Approximate values: calculated results with some random noise added.

The entry for Ge in place of Al or Ga at the interface of Al0.5Ga0.5As on GaAs(001) (1.56×10¹⁴ per cm²) records the approximate DFT (r2SCAN) segregation energy (from the interior of GaAs) as 0.04 eV.
The valence offset (film less substrate) that approximate r²SCAN+rVV10 with HSE06 band edges assigns to the Pnma SrY2O4(001)/P42/nmc HfO2(100) heterointerface is 0.86 eV.
Turning to a vertical SnS/In2Se3-down heterostructure of monolayers, the approximate r²SCAN+rVV10 with HSE06 band edges electron barrier from the lower sheet into the upper amounts to about 1.2 eV.
Approximate hybrid DFT (HSE06) | the Cu interstitial at the interface between Si0.5Ge0.5 and the Si(110) substrate (1.19·10¹⁴ at./cm²) (remark: the alloy is an ordered stand-in) | segregation energy (from the interior of Si0.5Ge0.5) | about -0.13 eV
For a vertical ZrSSe/MoSeS heterostructure of monolayers (remark: this method failed a lab check: barrier for holes), we find the approximate r²SCAN+rVV10 with HSE06 band edges hole barrier from the lower sheet into the upper to be -0.2 eV.
Next is Ge on Y's site next to a vacancy of O in cubic Y2O3 (Ia-3), where approximate PBE0 puts the transition level above valence band (+3/+1) at 2.5 eV.
The activation energy of diffusion obtained with approximate DFT (r2SCAN) for migration of the Re_Ag–V_Ag pair in elemental silver (Ag) (Fm-3m, cubic, fcc) (remark: The lowest form has the vacancy as far from the guest as the definition allows, so they may repel, and be kept together only by the definition) is 1.78 eV.
The approximate DFT (r2SCAN) number for the transition level above valence band (+5/+3) of the C–Y complex (C_O–Y_Zr) in HZO (HfZrO4) (Pc, monoclinic, alloy in an ordered configuration) (remark: C_O–Y_Zr(+5) has rearranged away from the named sites; C_O–Y_Zr(+5) may not be converged; the host may rearrange around C_O–Y_Zr(+3)) is 2.0 eV.
The upper bound on the migration barrier (within the (0 1 0) plane) for Au_i migration in HZO (HfZrO4) (Pc, monoclinic, ordered ferroelectric, 1- charge state) (remark: In r2SCAN a form with the displaced host atom further from the guest, or the host further rearranged, lies up to 0.1 eV below the lowest compact form), according to approximate DFT (r2SCAN), is 1.5 eV.
Here the migration barrier (along [0 0 1]) for Sn_i migration in silicon nitride (Si3N4) (P63/m, hexagonal, β-phase, neutral charge state) is given by approximate DFT (r2SCAN) as about 0.4 eV.
The table lists the approximate DFT (r2SCAN) binding energy (positive if they attract) (v_O(-1) + v_O(-1) → v_O–v_O(-2)) for an oxygen divacancy (V_O–V_O) in monoclinic hafnium dioxide as about 0.2 eV.
System: selenium substituted for antimony at the interface of InAs grown on GaSb(001) (1.33·10¹⁴ at./cm²); functional: approximate hybrid DFT (HSE06); energy relative to the main interface site (in place of Sb, in the first atomic layer of GaSb): 0.0 eV.
The approximate r²SCAN+rVV10 with HSE06 band edges number for the electron barrier from the lower sheet into the upper of a vertical In2Se3-tet/Bi2Te3 heterostructure of monolayers is about 1.3 eV.
